Estimates from a network trained on simulations for known or invented materials

We ran ML-r2SCAN+rVV10 shifted to the HSE06 gap on C$_{18}$H$_{26}$N$_4$O$_{10}$S$_2$ in P$\bar{1}$, triclinic and found that its theoretical maximum power conversion efficiency of a 0.5 μm thick solar cell from direct absorption is 0.2 %.
We ran ML-r2SCAN shifted to the HSE06 gap+SOC on At1 Ca1 F1 in C2/m, monoclinic and found that its theoretical maximum power conversion efficiency of a 0.5 μm thick solar cell from direct absorption is 2.6 %.
When Ag4 O24 Se7 Sr4 Te1 in Pmmm, orthorhombic is calculated with ML-r2SCAN shifted to the HSE06 gap, the theoretical maximum power conversion efficiency of a 0.5 μm thick solar cell from direct absorption is 0.1 %.
When Ba2 Cu1 O8 V2 in C2/m, monoclinic is calculated with ML-r2SCAN shifted to the HSE06 gap, the theoretical maximum power conversion efficiency of a 0.5 μm thick solar cell from direct absorption is 0.2 %.